Estimates from a network trained on simulations for possibly hypothetical materials:

Calculations on ordered Ga0.5Al0.5Ge2As (#160) with ML-HSE06 yield an estimated direct gap Eg^dir of 0.79 eV.
With ML-r²SCAN, we obtain for YSc4Rh5 (#167) a vibrational free energy at 298 K of -22 meV per atom.
Calculations on Ca2Cu3AuGa4 (#7) with ML-r²SCAN yield a Debye-averaged speed of sound of 2.31 km s⁻¹.
With ML-r²SCAN, we obtain for Cd5SeS4 (I4/mmm) a splitting between the lowest and second-lowest conduction bands of 1.39 eV.
With ML-r2SCAN+rVV10, we obtain for Na2Sc2Ag5SbCl18 (Amm2) a splitting between the lowest and second-lowest conduction bands of 1.85 eV.
Calculations on SrLaGa8Pd6 (#123) with ML-r²SCAN yield a Pugh's ductility index (B/G) of 3.71.
With ML-r²SCAN, we obtain for Sc6Ru5Ca (#65) a ΘD of 344 K.
Calculations on Li2Y6Mg5GaAg (Amm2) with ML-r²SCAN yield a spectral position of the reflectivity minimum of 488 nm.
With ML-HSE06+SOC, we obtain for the GaAs0.6875P0.3125/Al0.6875Ga0.3125P heterojunction on a (001) In0.25Ga0.75As substrate an estimated band gap Eg of Al0.6875Ga0.3125P of 1.56 eV.
With ML-r2SCAN+rVV10 shifted to the HSE06 gap, we obtain for Cs2OsICl5 (I4mm) a refractive index at 589 nm (E ⊥ c) of 2.04.
With ML-r2SCAN+rVV10, we obtain for Ni (001)/FeB-type TiB (210) an equilibrium interfacial distance d0 of 1.45 Å.
Calculations on Li2BeSiTe4 (#121) (evaluated at temperature T = 300 K) with ML-r2SCAN+rVV10 yield a median mean free path of heat-carrying phonons of 61 nm.
With ML-r2SCAN shifted to the HSE06 gap, we obtain for LiAuCl2F2 (I4/mcm) a νd of 13.4.
With ML-r²SCAN, we obtain for Zr2Ti6Bi (P1) an optical reflectivity R at 450 nm of 54.1 %.
Calculations on CaPd5Bi2 (Immm) with ML-r²SCAN yield a −ε′/ε″ (633 nm) of 0.33.
With ML-r²SCAN, we obtain for CaHf(BO3)2 (C222) (at 300 K) an anharmonic phonon linewidth as a percentage of phonon frequency (weighted by heat capacity) of 1.86.
With ML-r²SCAN, we obtain for BaFe2ON2 (#59) (evaluated at temperature T = 300 K) a median relaxation time τ of the heat carriers of 12.6 ps.
Calculations on ZnGeTeO6 (#102) with ML-r²SCAN yield an electron effective mass along c of 0.266 m₀.
Calculations on MgP2N4 (#122) with ML-r2SCAN shifted to the HSE06 gap yield a 589 nm absorption coefficient due to k-conserving transitions of 0.0 per μm.
With ML-r2SCAN+rVV10, we obtain for Tl4Pd2I5Cl10 (#12) a cohesion energy of 2.58 eV per atom.
Calculations on Ti4Rh4Fe5 (#87) with ML-r²SCAN yield an ε2^inter(1.25 eV) of 36.4.
With ML-r2SCAN+rVV10, we obtain for tetragonal CuAlSe2 (110) covered by hexagonal Dy (10-10), lattice match 4 an interfacial dipole shift of -0.85 eV.
Calculations on Tl2GeO5 (#63) with ML-r²SCAN yield a vibrational free energy at 600 K of -81 meV per atom.
Calculations on Mn3CoTe (#11) with ML-r²SCAN yield a magnetic transition temperature from mean-field theory (MFT) of 1030 K.